README: all listed values are machine-learned estimates of what the stated method would give and should not be cited as calculations or measurements. Some random noise has been added.

[surrogate HSE06] The pair dissociation energy (energy needed to split the neutral pair into isolated neutral defects) for the Cl_i defect and Au occupying one Ga site on neighbouring sites in zinc-blende GaP is about 0.7 eV.
What does surrogate HSE06 give for the attachment energy (one extra neutral interstitial joining a neutral cluster, positive if bound) of the complex formed when the Sc interstitial joins a complex of one vacancy and three S on adjoining lattice sites in Si? 2.5 eV.
Surrogate HSE06 puts the defect-defect binding energy for substitutional Ag on the Mo site as a nearest neighbour of Si on the S sublattice in bulk 2H-MoS2 (remark: all defects neutral) at 0.8 eV.
For SiGe, ordered as zinc blende (the real alloy is random) containing Bi at a site normally held by Si and Pd substituting for Si as nearest neighbours (remark: all defects neutral), we find the surrogate HSE06 binding energy to be 1.65 eV.
We report the surrogate r2SCAN interfacial work of separation (both surfaces relaxed, impurity retained by the one that binds it more strongly) for the Cu(111)/rock salt-type LiF(110) junction incorporating F at a dose of 7.2e14 cm^-2 (remark: not checked against measurements) as 0.8 J/m².
Based on surrogate HSE06, the pair binding energy (neutral charge states, negative if unbound) for a pair of adjacent defects in Si (Fd-3m) comprising Mn on the Si sublattice and Co substituting for Si is estimated at 1.37 eV.
Our surrogate HSE06 estimate of the overall binding energy for a vacancy with two Sb and two Ga on neighbouring lattice sites in Si (Fd-3m) (remark: all defects neutral) is about 6.1 eV.
Q: What is the surrogate r2SCAN segregation energy (final minus initial energy as the dopant leaves the semiconductor interior for the best interface site) for an interface between Ti (hcp) and SiGe(110) containing an interstitial Cl atom (remark: an idealized interface)? A: -3.6 eV.
Modelling one Na atom in place of a host W atom adjacent to a vacant W site in monolayer WS2 with surrogate HSE06, one finds that the neutral-pair binding energy is 1.0 eV.
We report the surrogate r2SCAN interfacial segregation energy for one Sn atom in place of a host Ge atom at the interface that Ge(001) forms with Ni2Ge (Co2Si type) (remark: an idealized interface) as about -0.2 eV.
This section concerns the alpha-FeSi2/Si(001) interface with the Al_Si substitutional defect (remark: an idealized interface), whose interfacial dopant segregation energy in surrogate r2SCAN is -1.6 eV.
What does surrogate r2SCAN give for the segregation energy (energy change on moving the dopant from inside the semiconductor to its most stable interface site) of the Fe_i defect at the buried interface of Na-covered Si(001) (remark: an idealized interface)? about -1.5 eV.
Within the surrogate HSE06 approximation, the pair binding energy (energy of the isolated neutral defects minus that of the neutral pair) for an extra Ag atom between lattice sites immediately neighbouring substitutional Te on the Se site in WSe2 (P63/mmc) takes the value -0.1 eV.
Q: What is the surrogate HSE06 defect-pair binding energy (all species neutral, positive for attraction) for the 1NN complex of an extra Fe atom between lattice sites with a single F atom replacing Si in Si (Fd-3m)? A: 2.64 eV.
